Estimated by a model fitted to DFT

I41/amd Mg2NF(101) with a P63/mmc Ti2AlC(0001) overlayer by estimated r²SCAN+rVV10 (remark: this method failed a lab check: work of separation) → ideal work of separation 1.39 J m-2
P-421m barium tritelluride (101) with an I4/mcm copper dialuminide (101) overlayer by estimated r²SCAN+rVV10 (remark: this method failed a lab check: work of separation) → ideal work of separation 1.1 J m-2
Pm-3m scandium fluoride (100) with a P63/mmc molybdenum diselenide (0001) overlayer by estimated r²SCAN+rVV10 → ideal work of separation 0.23 J m-2
P-6m2 indium monoselenide (0001) with a P63/m Nb3Se4(10-10) overlayer by estimated r²SCAN+rVV10 (remark: this method failed a lab check: work of separation) → ideal work of separation 0.64 J m-2
C2/m CuAl(001) with a Cmcm SrSn(111) overlayer by estimated r²SCAN+rVV10 → ideal work of separation 1.8 J m-2
Fm-3m potassium fluoride (100) with an Immm CsS(101) overlayer by estimated r²SCAN+rVV10 → ideal work of separation 0.19 J m-2
Pmc21 AlGaN2(100) [wurtzite (11-20)] with a Pm-3m YMg(110) overlayer by estimated r²SCAN+rVV10 (remark: this method failed a lab check: work of separation) → ideal work of separation 2.5 J m-2
C2/m Ni3Sn4(001) on I-42d CuAlTe2(001) by estimated r²SCAN+rVV10 (remark: this method failed a lab check: work of separation) → ideal work of separation 1.11 J m-2
I41/amd thorium silicate (100) with a Fm-3m lead sulfide (111) overlayer by estimated r²SCAN+rVV10 → ideal work of separation 0.36 J m-2
P-3m1 Ag2F(01-11) on Fm-3m Ag(110) by estimated r²SCAN+rVV10 → ideal work of separation 1.56 J m-2
P-3m1 silver subfluoride (01-11) with a P63/mmc Pt2B(0001) overlayer by estimated r²SCAN+rVV10 → ideal work of separation 2.18 J m-2
Fm-3m strontium oxide (100) with a P6/mmm ThNi2(10-11) overlayer by estimated r²SCAN+rVV10 (remark: this method failed a lab check: work of separation) → ideal work of separation 0.98 J m-2
Fd-3m zinc ferrite (110) with a Pm-3m barium stannate (110) overlayer by estimated r²SCAN+rVV10 → ideal work of separation 2.82 J m-2
Fm-3m Co2MnSi(211) with a C2/m titanium monoxide (001) overlayer by estimated r²SCAN+rVV10 → ideal work of separation 2.96 J m-2
Fd-3m HfMo2(100) with a Fm-3m hafnium dodecaboride (100) overlayer by estimated r²SCAN+rVV10 → ideal work of separation 6.43 J m-2
C2/m Sr2Ru3O10(10-1) on I-4 Cu2ZnSnSe4(001) by estimated r²SCAN+rVV10 (remark: this method failed a lab check: work of separation) → ideal work of separation 1.12 J m-2
Pm-3m lead titanate (110) with a Cmce BaB2Se6(001) overlayer by estimated r²SCAN+rVV10 → ideal work of separation 0.5 J m-2
P2/c gadolinium tantalate (010) with a P6/mmm tantalum diboride (10-12) overlayer by estimated r²SCAN+rVV10 (remark: this method failed a lab check: work of separation) → ideal work of separation 1.43 J m-2
P2/c yttrium tantalate (001) with a P4/nmm CuMnAs(001) overlayer by estimated r²SCAN+rVV10 (remark: this method failed a lab check: work of separation) → ideal work of separation 1.39 J m-2
R-3m KSmS2(0001) with a C2/m Ni3Sn4(20-1) overlayer by estimated r²SCAN+rVV10 (remark: this method failed a lab check: work of separation) → ideal work of separation 0.48 J m-2
Pnma Co2Si(001) on I4/mcm Hf2Ge(112) by estimated r²SCAN+rVV10 → ideal work of separation 3.85 J m-2
Cm InGa3N4(010) [wurtzite (11-20)] with a P63/mmc titanium(10-11) overlayer by estimated r²SCAN+rVV10 (remark: this method failed a lab check: work of separation) → ideal work of separation 3.99 J m-2
Fm-3m rubidium bromide (100) with a P6/mmm hafnium diboride (10-11) overlayer by estimated r²SCAN+rVV10 (remark: this method failed a lab check: work of separation) → ideal work of separation 0.45 J m-2
magnesium(0001)/anti-CdI2-type tantalum hemicarbide (01−11) by estimated r²SCAN+rVV10 (remark: this method has passed no lab check, and failed one on pairs that react) → ideal work of separation 2.49 J m-2